Estimated by a model fitted to DFT

crystal, theory, remark, interfacial work of separation [J/m2]
bcc sodium(111)/rhombohedral chromium germanium telluride (0001), estimated r2SCAN+rVV10, this method failed a lab check: work of separation, 0.6
C40 tantalum digermanide (10-10)/cubic gallium arsenide (110), estimated r2SCAN+rVV10, this method failed a lab check: work of separation, 1.5
tetragonal tungsten disilicide (001)/β-WP2(010), estimated r2SCAN+rVV10, -, 2.7
hexagonal Al5C3N(0001)/cubic zinc gallate (111), estimated r2SCAN+rVV10, -, 2
tetragonal Th2N2Te(101)/cubic lead telluride (111), estimated r2SCAN+rVV10, -, 0.8
orthorhombic copper monotelluride (001)/orthorhombic titanium digermanide (001), estimated r2SCAN+rVV10, -, 0.6
hexagonal scandium monotelluride (10-10)/WC-type molybdenum phosphide (10-11), estimated r2SCAN+rVV10, -, 1.5
monoclinic Nb6C5(11-1)/fcc cobalt(100), estimated r2SCAN+rVV10, -, 3.4
CsCl-type HoHg(100)/fcc lead(110), estimated r2SCAN+rVV10, -, 2
Pnma GdGaO3(001) on Fm-3m ScN(100), estimated r2SCAN+rVV10, -, 1.3
layered lithium niobite (0001)/rock-salt magnesium oxide (100), estimated r2SCAN+rVV10, -, 0.8
iron(110)/yttrium tantalate (010), estimated r2SCAN+rVV10, this method failed a lab check: a work of adhesion's change between two substrates, 1.1
monoclinic zirconium trisulfide (001)/hexagonal SrIn2P2(0001), estimated r2SCAN+rVV10, -, 1.1
orthorhombic copper germanide (100)/rhombohedral sodium nitrate (0001), estimated r2SCAN+rVV10, this method failed a lab check: work of separation, 0.3
rhombohedral praseodymium aluminate (01-12)/α-B6O(01-12), estimated r2SCAN+rVV10, -, 2.7
fcc platinum(110)/monoclinic magnesium metavanadate (001), estimated r2SCAN+rVV10, this method failed a lab check: work of separation, 1.2
silver(001)/V-ended trivanadium silicide (001), estimated r2SCAN+rVV10, "this method has passed no lab check, and failed one on pairs that react", 2.5
hexagonal dihafnium sulfide (0001)/hexagonal silicon nitride (10-10), estimated r2SCAN+rVV10, this method failed a lab check: work of separation, 3.5
monoclinic Pt3Si(11-1)/fcc palladium(100), estimated r2SCAN+rVV10, -, 3.6
trigonal silicon ditelluride (0001)/hexagonal tungsten carbide (11-20), estimated r2SCAN+rVV10, -, 1.8
zinc(0001)/yttrium monosilicide (111), estimated r2SCAN+rVV10, "this method has passed no lab check, and failed one on pairs that react", 1.6
cementite-type Cr3C(011)/monoclinic strontium pyroborate (001), estimated r2SCAN+rVV10, this method failed a lab check: work of separation, 2
fcc gold(111)/hexagonal scandium diboride (0001), estimated r2SCAN+rVV10, -, 3.5
Al(111) on ZnTiO3(0001) (ilmenite structure), estimated r2SCAN+rVV10, this method failed a lab check: a work of adhesion's change between two substrates, 1.1
P6/mmm TaB2(10-11) on Pa-3 PtAs2(110), estimated r2SCAN+rVV10, this method failed a lab check: work of separation, 2.2
tetragonal Y2BiO2(001)/orthorhombic Ag3Sn(100), estimated r2SCAN+rVV10, -, 2.1
tetragonal Ti5Si4(001)/tetragonal boron arsenate (100), estimated r2SCAN+rVV10, this method failed a lab check: work of separation, 2.9
cubic hafnium nitride (100)/hexagonal BaAgP(10-10), estimated r2SCAN+rVV10, this method failed a lab check: work of separation, 1
orthorhombic YGe(010)/rock-salt lithium fluoride (100), estimated r2SCAN+rVV10, this method failed a lab check: work of separation, 0.5
orthorhombic ZrPtGe(100)/fcc cobalt(100), estimated r2SCAN+rVV10, -, 3.7
antifluorite dirhodium phosphide (100)/monoclinic Pt3Si(10-1), estimated r2SCAN+rVV10, -, 3.9
C2/c MgGeO3(110) on I-42d AgGaS2(101), estimated r2SCAN+rVV10, -, 0.7